Surrogate-model predictions

Formula	Symmetry	System	Functional	Result
Si	Fd-3m	In migration by the interstitial mechanism, diamond-cubic, charge +3	surrogate HSE06	rate-limiting migration barrier 1.32 eV
HfO2	P21/c	mobile interstitial W, q = +6, monoclinic	surrogate r2SCAN	kinetic barrier to long-range diffusion 2.37 eV